## Sc4ZnCd2Se2S7 (Cmc21, orthorhombic)
ML-r2SCAN meta-GGA results
shear modulus: 29.5 GPa

## ZnBe5N4 (Pmmn, orthorhombic)
ML-r2SCAN meta-GGA results
shear modulus: 139 GPa

## PbTb2Te4 (Pnma, orthorhombic)
ML-r2SCAN+rVV10 results
shear modulus: 20.0 GPa

## GeSi2Te5 (P-1, triclinic)
ML-r2SCAN+rVV10 results
shear modulus: 9.9 GPa

## ZnGa2GeP4 (P212121)
ML-r2SCAN+rVV10 results
shear modulus: 56 GPa

## Ti2FeNiSb2 (I-42d, tetragonal)
ML-r2SCAN meta-GGA results
shear modulus: 81 GPa

## YZn3P3 (P63/mmc, hexagonal)
ML-r2SCAN meta-GGA results
shear modulus: 50 GPa

## ZnGd2CoO5 (Immm, orthorhombic)
ML-r2SCAN+U results
shear modulus: 64 GPa

## Zr2GeSiSe2 (P21/m, monoclinic)
ML-r2SCAN meta-GGA results
shear modulus: 73 GPa

## Co2Sc2O3S2 (Imm2, orthorhombic)
ML-r2SCAN meta-GGA results
shear modulus: 45.8 GPa

## La2CaRh3Sn4 (P-4m2, tetragonal)
ML-r2SCAN meta-GGA results
shear modulus: 22.0 GPa

## Ti5NiZn4 (P4/mmm, tetragonal)
ML-r2SCAN meta-GGA results
shear modulus: 55 GPa